Estimates, from a fitted model

For each compound: ML-estimated highest optical phonon frequency [cm-1]; ML-estimated formation enthalpy [eV/atom]; ML-estimated Debye characteristic temperature [K]; ML-estimated volume per atom [Å³]
Zn2NiF6 = 530 -2.51 430 11.3
Pb0.4Sn0.2Si0.2In0.2Ti = 360 -0.41 300 19.3
Cu3V0.8Ta0.2SeS3 = 450 -0.62 280 20
SeO [P2_13, cubic] = 700 -0.55 180 18.9
KAgN2 = 1500 0.16 220 19.6
Cs2Rh2Cl6 [I4/m, tetragonal] = 330 -1.36 150 28
CoGeO2 = 710 -1.35 380 12.2
NdEuO3 = 550 -3.60 370 15.0